Learned estimates of DFT results for materials that may not exist (not calculations):

ML-r2SCAN with HSE06's shift run on non-crystalline 44.8GeO2-27.3ZnO-9.3Ga2O3-18.6WO3 (mol%) (remark: a learned potential made the glass; this method failed a lab check) finished: predicted optical band gap (Tauc) = 4.26 eV
ML-r2SCAN+rVV10 with HSE06 band edges run on Ga2AlSb3 (I-4m2), Ga_i, under the most favorable growth conditions for the defect (remark: further charges may be stable) finished: formation energy for EF in the middle of the band gap = 1.96 eV
ML-r2SCAN+rVV10 run on non-crystalline 78SnO2-12.8In2O3-9.1Ga2O3 (mol%) (remark: a learned potential made the glass) finished: formation energy per atom = -1.79 eV atom⁻¹
ML-r2SCAN run on Cu2SiO4 (I-42d) (remark: without LO-TO splitting) finished: ω_max(Γ) = 948 1/cm
ML-r2SCANh run on Sr11Nb3O18 (C2/c) finished: predicted electronic band gap = 0.84 eV
ML-HSE06 + spin-orbit coupling run on GaAsSb (Sb content 37.5%)–AlAsSb (Sb content 12.5%) heterointerface (substrate: CdS0.625Se0.375(001)) (remark: this method failed a lab check) finished: valence band offset ΔEv (positive if lower in AlAs0.875Sb0.125) = 0.64 eV
ML-r2SCAN+rVV10 run on cubic LuPd (111) with a trigonal MgI2 (0001) overlayer (remark: this method failed a lab check) finished: work of separation = 0.57 J m-2
ML-r2SCAN+rVV10 run on amorphous silicon aluminum oxynitride (Al/(Si+Al) = 0.14, N/(N+O) = 0.19) (remark: a learned potential made the glass) finished: modulus of elasticity = 103 GPa